Machine-learning estimates, not calculations

F-43m SiC(110) on R-3m NiCl2(0001) | ML-predicted r2SCAN+rVV10 | ideal work of separation (W_sep): 0.37 J/m²